Machine-learning estimates, not calculations

Crystal	Method	Remark	Ideal work of separation [J/m2]
Pnma dinickel germanide (100) on a Fm-3m Co2MnSi(111) substrate	surrogate r2SCAN+rVV10	-	4.31
osmium(0001)–tantalum monoboride (111) (CrB type) interface	surrogate r2SCAN+rVV10	this method has passed no lab check, and failed one on pairs that react	5.45